Wherever a method is named below, the value is a machine-learned estimate of what it would give, not a calculation or measurement. Some random noise has been added.

Note that the surrogate r²SCAN interfacial segregation energy (energy at the preferred interface site, taking the semiconductor interior as zero) for the Ag_i defect at the interface of Si (001) with an overlayer of Er5Si3 (remark: an idealized interface) is about -2.87 eV.
Density functional theory with surrogate r²SCAN puts the segregation energy for the Pt2Si/SiGe (110) interface with the titanium interstitial (remark: an idealized interface) at about -1.83 eV.
System: one tellurium atom in place of a host Si atom at the plane of contact between PtGe and Si (111) (remark: an idealized interface); functional: surrogate r²SCAN; dopant segregation energy (positive if the dopant prefers the semiconductor interior to every interface site): -1.6 eV.
Note on Sc on Si (001) with selenium substituting for Si at the interface (remark: an idealized interface): interface segregation energy (lowest-energy interface site minus semiconductor bulk site) with surrogate r²SCAN is -3.06 eV.
The predicted segregation energy per atom (most stable interface position minus a position inside the semiconductor) for substitutional zinc on the Si site at the interface of Si (111) with an overlayer of TiAl3 (remark: an idealized interface), using surrogate r²SCAN, is -1.13 eV.
Surrogate r²SCAN | aluminum on a host lattice site in the interfacial region of Pt3Sn (relaxed from COD 1523555)/Si (001) (remark: an idealized interface) | segregation energy (negative when the best interface site is more stable than a site inside the semiconductor) | -2.0 eV
Turning to interstitial boron at the interface of PtSi (MnP type) on SiGe (110) (remark: an idealized interface), the surrogate r²SCAN interface segregation energy (lowest-energy interface site minus semiconductor bulk site) amounts to about -2.76 eV.
The bulk-to-interface transfer energy (dopant energy at the best interface site minus that in the semiconductor) that surrogate r²SCAN assigns to an extra niobium atom between lattice sites sitting between the Pt7Cu film and the Si (110) surface (remark: an idealized interface) is -2.1 eV.
Surrogate r²SCAN | the Sr/Si (111) interface with substitutional selenium (remark: an idealized interface) | interface segregation energy | -2.61 eV
We consider interstitial carbon at the interface that Si (001) forms with WGe2 (MoSi2 type) (remark: an idealized interface), for which the surrogate r²SCAN dopant segregation energy (positive if the dopant prefers the semiconductor interior to every interface site) is about -2.7 eV.
Density functional theory with surrogate r²SCAN puts the segregation energy (best interface site versus semiconductor bulk, negative values favour pile-up) for substitutional zinc on the Si site at the interface between Pd3B (relaxed from COD 1511295) and Si (001) (remark: an idealized interface) at -2.4 eV.
Within surrogate r²SCAN, the segregation energy for one zinc atom in an interstitial position at the interface of TiPt3 (relaxed from COD 1539263) on Si (110) (remark: an idealized interface) comes to -2.6 eV.
Our surrogate r²SCAN estimate of the bulk-to-interface transfer energy (dopant energy at the best interface site minus that in the semiconductor) for the manganese interstitial in the interfacial region of amorphous Dy0.6Hf0.4O1.7/SiGe3 (001) (remark: an idealized interface; a learned potential made the glass) is -5.14 eV.
The surrogate r²SCAN interfacial dopant segregation energy for the Ag/Ge (001) heterointerface hosting the Be_Ge substitutional defect (remark: an idealized interface) is -0.5 eV.
Based on surrogate r²SCAN, the energy of segregation (dopant at the optimal interface site minus dopant in the semiconductor) for the Cu_i defect placed at the Sb (arsenic type)-on-Si (111) interface (remark: an idealized interface) is estimated at about -1.27 eV.
Surrogate r²SCAN | gold at an interstitial site where TaNi2Ga meets Ge (001) (remark: an idealized interface) | best-site segregation energy | -2.1 eV
